Estimated by a model fitted to DFT

With ML-r²SCAN+rVV10, we obtain for the ZnAl2S4(100)/InGaAs2(100) [zincblende (110)] interface a work of separation of 0.8 J/m². Calculations on the TeO3(11-20)/SrS2(112) interface with ML-r²SCAN+rVV10 yield a work of separation of 2 J/m². With ML-r²SCAN+rVV10, we obtain for the Ga(100)/hexagonal CdSe(0001)A interface (remark: this method failed a lab check: work of separation) a work of separation of 0.8 J/m². With ML-r²SCAN+rVV10, we obtain for Cmc21 K2Se3(010) on I4/mmm Ca4Bi2O(001) a work of separation of 0.7 J/m². With ML-r²SCAN+rVV10, we obtain for the Al(111)/HfTe3(001) interface a work of separation of 0.8 J/m². With ML-r²SCAN+rVV10, we obtain for the AgAlO2(10-10)/InGaO3(11-20) interface a work of separation of 0.7 J/m². Calculations on the Ta2C(0001)/Y3Ge5(001) interface with ML-r²SCAN+rVV10 yield a work of separation of 3.6 J/m². Calculations on the HfH2(101)/BaWO4(101) interface with ML-r²SCAN+rVV10 (remark: this method failed a lab check: work of separation) yield a work of separation of 0.7 J/m². Calculations on the Mo5Si3(100)/MgTi2O5(001) interface with ML-r²SCAN+rVV10 (remark: this method failed a lab check: work of separation) yield a work of separation of 1.8 J/m². Calculations on the PtGe2(110)/Ni3Si(110) interface with ML-r²SCAN+rVV10 yield a work of separation of 3.6 J/m². Calculations on I4/mmm Pt2Si(100) on Fd-3m ZnRh2O4(100) with ML-r²SCAN+rVV10 (remark: this method failed a lab check: work of separation) yield a work of separation of 2.2 J/m². With ML-r²SCAN+rVV10, we obtain for Cmcm MgTi2O5(001) on Pmc21 AlGaN2(100) [wurtzite (11-20)] a work of separation of 1.5 J/m². With ML-r²SCAN+rVV10, we obtain for the body-centered cubic W(111)/HoTl(111) interface a work of separation of 3.4 J/m². Calculations on the TiRu(110)/BaGeO3(001) interface with ML-r²SCAN+rVV10 (remark: this method failed a lab check: work of separation) yield a work of separation of 1.2 J/m². With ML-r²SCAN+rVV10, we obtain for Fm-3m YSb(100) on P21/m ZrS3(001) (remark: this method failed a lab check: work of separation) a work of separation of 0.4 J/m². With ML-r²SCAN+rVV10, we obtain for the LaZn5(0001)/TiAl(001) interface a work of separation of 3.7 J/m². Calculations on the Ta6S(100)/NiAs(10-10) interface with ML-r²SCAN+rVV10 yield a work of separation of 2.9 J/m². Calculations on the SnTe(100)/AgTaF6(001) interface with ML-r²SCAN+rVV10 yield a work of separation of 0.5 J/m². With ML-r²SCAN+rVV10, we obtain for the CoSi2(111)/Ga2Te5(121) interface (remark: this method failed a lab check: work of separation) a work of separation of 1.2 J/m². Calculations on the PtGe2(110)/Sc2Te3(001) interface with ML-r²SCAN+rVV10 (remark: this method failed a lab check: work of separation) yield a work of separation of 0.6 J/m². Calculations on the LaB6(111)/β-Co(100) interface with ML-r²SCAN+rVV10 yield a work of separation of 2.7 J/m². Calculations on F-43m ZnSe(110) on R-3m RbTbSe2(10-11) with ML-r²SCAN+rVV10 yield a work of separation of 0.3 J/m². With ML-r²SCAN+rVV10, we obtain for the ZrRh3(110)/LaRh(010) interface a work of separation of 3.3 J/m². With ML-r²SCAN+rVV10, we obtain for the HfB12(111)/Nb2AlC(0001) interface a work of separation of 8 J/m².